MgZr2Sc2Al2Pd (P1, No. 1) | ML-r²SCAN | estimated Eg 0.00 eV
MgInAsPPt4 (P1, No. 1) | ML-r²SCAN+rVV10 | estimated Eg 0.00 eV
SrZrCl6 (R-3) | ML-r²SCAN | estimated Eg 4.05 eV
Pd3InSe (C2/m, No. 12) | ML-r²SCAN | estimated Eg 0.00 eV